Surrogate-model predictions

monoclinic HfO2, single Ni interstitial and Sn occupying one Hf site on neighbouring sites; surrogate HSE06 (remark: shallow levels aren't counted); energy of the +1/0 transition below the conduction band bottom 2.55 eV
3C-SiC, Mg atom at an interstitial site in charge state +2; ML-estimated r2SCAN; migration barrier 2.42 eV